## MgIr2Pt4 (C2/m)
ML-r²SCAN results
least unscreened plasma energy over polarisations: 3.02 eV

## Sr3Cu4In4 (Immm)
ML-r²SCAN results
least unscreened plasma energy over polarisations: 3.55 eV

## MgMn3ZnCo9 (P-4m2)
ML-r²SCAN results
least unscreened plasma energy over polarisations: 4.44 eV

## MgZnGa (Pnma)
ML-r²SCAN results
least unscreened plasma energy over polarisations: 5.11 eV

## Y4Mg2Zn3In3Pt4Rh4 (R-3m)
ML-r²SCAN results
least unscreened plasma energy over polarisations: 3.35 eV

## Ac2MnSi4Ge6 (C2)
ML-r²SCAN results
least unscreened plasma energy over polarisations: 1.27 eV

## Cr2B12Mo3Ru (R-3m)
ML-r²SCAN results
least unscreened plasma energy over polarisations: 3.01 eV

## Sr6Sb2N (C2/m)
ML-r²SCAN results
least unscreened plasma energy over polarisations: 1.30 eV

## Pd2PtTc8 (C2/m)
ML-r²SCAN results
least unscreened plasma energy over polarisations: 3.83 eV

## TiPd6Cu5 (Cmmm)
ML-r²SCAN results
least unscreened plasma energy over polarisations: 3.88 eV

## Y2RhGa3 (Fmmm)
ML-r²SCAN results
least unscreened plasma energy over polarisations: 3.12 eV

## Tm6V5Ni9B22 (Pcca)
ML-r²SCAN results
least unscreened plasma energy over polarisations: 1.19 eV

## Ca3Ag4As4 (Immm)
ML-r2SCAN+rVV10 results
least unscreened plasma energy over polarisations: 1.01 eV

## Ba2Ni5V4 (C2/m)
ML-r²SCAN results
least unscreened plasma energy over polarisations: 1.15 eV

## Ba3MgPt2O9 (P3)
ML-r²SCAN results
least unscreened plasma energy over polarisations: 0.73 eV

## CuAu2Zn (Fm-3m)
ML-r²SCAN results
least unscreened plasma energy over polarisations: 8.92 eV

## Sr2Ir3CuAl4 (P-4m2)
ML-r²SCAN results
least unscreened plasma energy over polarisations: 3.15 eV

## Ba3Ag2In4 (Cmmm)
ML-r²SCAN results
least unscreened plasma energy over polarisations: 1.88 eV

## Li2Pd5Te (I4/mmm)
ML-r²SCAN results
least unscreened plasma energy over polarisations: 3.81 eV

## LaCu2Ge5 (Immm)
ML-r²SCAN results
least unscreened plasma energy over polarisations: 3.49 eV

## CrPd2Se6 (C2/m)
ML-r2SCAN+rVV10 results
least unscreened plasma energy over polarisations: 1.77 eV

## Ti3In4Te (Cmcm)
ML-r²SCAN results
least unscreened plasma energy over polarisations: 1.65 eV

## BaNi2Al (P63/mmc)
ML-r²SCAN results
least unscreened plasma energy over polarisations: 1.88 eV

## Ag4Cd3 (P1)
ML-r²SCAN results
least unscreened plasma energy over polarisations: 7.32 eV

## V4MoFe3 (Pmmm)
ML-r²SCAN results
least unscreened plasma energy over polarisations: 4.19 eV

## Ta2VC2 (R-3m)
ML-r²SCAN results
least unscreened plasma energy over polarisations: 4.55 eV

## Ca6Y6Ag7Ge8Au2 (P-421m)
ML-r²SCAN results
least unscreened plasma energy over polarisations: 1.19 eV

## Pd4Cu3Ge2 (C2/m)
ML-r²SCAN results
least unscreened plasma energy over polarisations: 4.73 eV

## Mg6Nb16NiPt (Immm)
ML-r²SCAN results
least unscreened plasma energy over polarisations: 2.38 eV

## Y3ScPt2 (Pmc21)
ML-r²SCAN results
least unscreened plasma energy over polarisations: 1.72 eV

## Sc3PdAuGe3 (Pmn21)
ML-r²SCAN results
least unscreened plasma energy over polarisations: 1.65 eV

## Ni4GeSe (Pnma)
ML-r²SCAN results
least unscreened plasma energy over polarisations: 2.08 eV